A fitted model's guesses for possibly hypothetical materials

ML-DFT-r2SCAN predicts that crystalline YTaN2 on amorphous HfO2 with 4.5 O/nm² between them (remark: a learned potential made the glass; this method failed a lab check) has an EWF of 3.8 eV. ML-r2SCAN+rVV10 with HSE06 band edges gives the monoclinic SrBiO₃(101̄)/tetragonal Ba₂ZrO₄(001) heterojunction a valence band lineup (film measured from the substrate) of 1.1 eV. ML-r2SCAN+rVV10 with HSE06 band edges predicts that monolayer SnS on VN(100) (remark: this method failed a lab check) has a ΦBn of 0.6 eV. ML-r2SCAN with HSE06's shift predicts that Ge₁₅Sb₁₂Se₃₃Te₄₀ glass (remark: a learned potential made the glass; this method failed a lab check) has a predicted Tauc gap of 0.9 eV. ML-DFT-r2SCAN predicts that Al₄Ge₃ (#81) has an ωp of 1.8 eV. ML-DFT-r2SCAN predicts that a neutral Sc vacancy in ScNbO4 (P2/c) (Sc-rich) has an energy of formation of 14.2 eV. ML-DFT-r2SCAN gives the (11-20) surface of Fe5Ge (P-3m1) a work function Φ of 4.7 eV. ML-DFT-r2SCAN predicts that the (100) surface of TiAlB4 (Immm) has a work function Φ of 4.6 eV. ML-DFT-r2SCAN predicts that the (100) surface of Nb2Mg3S8 (P212121) (from the bulk band edges) has an ionization potential (IP) of 6.4 eV. ML-DFT-r2SCAN gives Sr6USn26Rh8 (Ibam) a predicted band gap of 0.0 eV. ML-r2SCAN+rVV10 predicts that amorphous Zn82Ge13In5 oxide (remark: a learned potential made the glass) has a density (d) of 5.4 g/cm³. ML-r2SCAN+rVV10 predicts that WO₃-ZnO-SiO₂-Ga₂O₃ glass (38.1 mol% ZnO, 18.6 mol% SiO₂ and 3.1 mol% Ga₂O₃, balance WO₃) (remark: a learned potential made the glass) has a Young's modulus (Y) of 50 GPa.